Estimated by a model fitted to DFT

bixbyite Sc2O3, tantalum interstitial migration, q=+3 by ML-HSE => migration barrier 2.36 eV
orthorhombic Si2N2O, barium interstitial migration, q=+2 by ML-predicted r²SCAN => migration barrier 1.39 eV
ZnO, iodine interstitial migration, q=+3 by estimated HSE => migration barrier 1.13 eV
monoclinic ZrO2 (space group P21/c, monoclinic), scandium–gallium complex (ScZr–GaO) by ML-HSE (remark: shallow levels aren't counted) => transition level ε(2-/3-) measured from the VBM 4.36 eV
AlN, zinc–silicon complex (ZnAl–SiAl) by estimated HSE => binding energy E_b (Fermi level at the conduction band minimum, positive = bound) 0.53 eV
monoclinic InGaZnO4 (space group P2/m, monoclinic), vacancy–silicon complex (VGa–SiIn), alloy in an ordered configuration by ML-estimated HSE (remark: shallow levels aren't counted) => transition level ε(2+/1+) measured from the VBM 0.16 eV
monoclinic HfZrO4 (space group Pc, monoclinic), hydrogen–arsenic complex (H_i–As_Hf), alloy in an ordered configuration by ML-estimated HSE => binding energy E_b ((As_Hf–H_i)²⁺ from As_Hf¹⁺ + H_i¹⁺, positive = bound) 0.3 eV
zinc-blende SiGe, vanadium on the germanium site paired with boron on the germanium site, alloy in an ordered configuration by ML-HSE => binding energy E_b (neutral defects, positive = bound) 1.28 eV
SiO2 (space group P3221), B migration by the interstitial mechanism, α-quartz, charge +1 by ML-estimated HSE => migration barrier 1.4 eV
rhombohedral LaAlO3, lutetium–aluminum complex (LuAl–AlO) by ML-estimated HSE => binding energy E_b (neutral defects, positive = bound) 0.48 eV
orthorhombic HfO2 (space group Pca21, orthorhombic), magnesium–lutetium complex (MgHf–LuHf) by ML-estimated HSE (remark: shallow levels aren't counted) => transition level ε(1+/0) measured from the VBM 0.63 eV
Ge, vacancy-mediated gold diffusion on the germanium sublattice, q=+1 by estimated HSE => migration barrier 1.06 eV
GaN, tin–rhenium complex (SnGa–ReGa) by ML-predicted HSE => binding energy E_b (neutral defects, positive = bound) 0.65 eV
3C-SiC (space group F-43m, cubic), vacancy–iodine complex (VC–ISi) by ML-estimated HSE => binding energy E_b (Fermi level at the conduction band minimum, positive = bound) 3.85 eV
Si, bromine interstitial migration, q=-1 by surrogate r²SCAN => migration barrier 1.15 eV
ZnTe, cobalt interstitial migration, q=0 by ML-HSE => migration barrier 0.3 eV
antiferrodistortive SrTiO3, silicon–scandium complex (SiSr–ScSr) by ML-predicted HSE => binding energy E_b ((Sc_Sr–Si_Sr)³⁺ from Sc_Sr¹⁺ + Si_Sr²⁺, positive = bound) 0.16 eV
bcc Ta, vacancy-mediated selenium diffusion on the tantalum sublattice by estimated r²SCAN => migration barrier 1.25 eV
2H-WS2 (space group P63/mmc), Sc on W's site next to Sn on W's site by ML-predicted HSE => binding energy E_b (Fermi level in the middle of the gap, positive = bound) -0.57 eV
TiSi2 (space group Fddd), Mn migration by the vacancy mechanism, C54, on Si's site, paired with a vacancy of Si by ML-predicted r²SCAN => migration barrier 1.19 eV
theta-Al2O3 (space group C2/m, monoclinic), scandium–chlorine complex (ScAl–ClO) by ML-predicted HSE (remark: shallow levels aren't counted) => transition level ε(1+/1-) measured from the VBM 6.17 eV
ZnSe, selenium–copper complex (Se_i–Cu_Zn) by ML-estimated HSE => binding energy E_b (neutral defects, positive = bound) 0.67 eV
cuprite Cu2O, tungsten–aluminum complex (WCu–AlCu) by ML-estimated HSE (remark: shallow levels aren't counted) => transition level ε(1+/0) measured from the VBM 1.51 eV
cubic In2O3, sulfur–aluminum complex (SO–AlIn) by ML-HSE (remark: shallow levels aren't counted) => transition level ε(6+/4+) measured from the VBM 0.69 eV
2H-WSe2, beryllium–lithium complex (Be_i–Li_W) by ML-HSE (remark: shallow levels aren't counted) => transition level ε(0/1-) measured down from the CBM 0.93 eV
β-Ga2O3, nitrogen–aluminum complex (NO–AlGa) by estimated HSE => binding energy E_b (neutral defects, positive = bound) -0.21 eV
InP, vanadium interstitial migration, q=+1 by ML-predicted r²SCAN => migration barrier 1.02 eV
diamond (C), oxygen–potassium complex (OC–KC) by ML-HSE => binding energy E_b ((K_C–O_C)²⁺ from K_C¹⁺ + O_C¹⁺, positive = bound) 4.56 eV
cassiterite (SnO2), magnesium–indium complex (MgSn–InSn) by ML-estimated HSE => binding energy E_b ((In_Sn–Mg_Sn)⁰ from In_Sn⁰ + Mg_Sn⁰, positive = bound) 1.04 eV
rutile GeO2 (space group P42/mnm, tetragonal), carbon–arsenic complex (C_i–As_Ge) by ML-predicted HSE => binding energy E_b ((As_Ge–C_i)⁵⁺ from As_Ge¹⁺ + C_i⁴⁺, positive = bound) -1.56 eV
β-Si3N4, niobium–magnesium complex (NbSi–MgSi) by surrogate HSE (remark: shallow levels aren't counted) => transition level ε(2-/3-) measured from the VBM 5.32 eV
zinc-blende GaAs (space group F-43m), In on Ga's site next to interstitial Be by ML-estimated HSE (remark: shallow levels aren't counted) => transition level ε(2+/0) measured from the VBM 1.02 eV